Estimated by a model fitted to DFT

We ran ML-estimated r2SCAN+rVV10 on KGa₃ (112) (I4̄m2) on a HfPdSn (100) (F4̄3m) substrate and found that its interfacial work of separation is 1.9 J m⁻².
When Pm-3m HoMg(100) on P6/mmm LaCu2(10-11) is calculated with ML-estimated r2SCAN+rVV10, the interfacial work of separation is 2.2 J m⁻².